Calculated results with some random noise added

## diamond cubic silicon (#227), Au-N pair (Au<sub>Si</sub>–N<sub>Si</sub>)
approximate HSE results
E<sub>bind</sub> (> 0 is attractive) for neutral pair from neutral constituents: 1.73 eV

## polar orthorhombic hafnium oxide (#29), C-La pair (C<sub>O</sub>–La<sub>Hf</sub>)
approximate HSE results
E<sub>bind</sub> (> 0 is attractive) for C<sub>O</sub><sup>+</sup> + La<sub>Hf</sub><sup>-</sup> → (C<sub>O</sub>–La<sub>Hf</sub>)<sup>0</sup>: 1.35 eV

## 4H-silicon carbide, S-F pair (S<sub>C</sub>–F<sub>i</sub>)
approximate HSE results
acceptor level (−/0) above E<sub>v</sub>: 2.67 eV

## ordered Hf<sub>0.5</sub>Zr<sub>0.5</sub>O<sub>2</sub> (#7), Ta-vacancy pair (Ta<sub>Hf</sub>–Va<sub>Hf</sub>), ordered alloy structure
approximate HSE results
remark: the host may rearrange around Ta_Hf–v_Hf(0)
acceptor level (−/0) above E<sub>v</sub>: 1.7 eV

## low quartz (silica), N-H pair (N<sub>O</sub>–H<sub>i</sub>)
approximate HSE results
donor level (0/+) below E<sub>c</sub>: 6.59 eV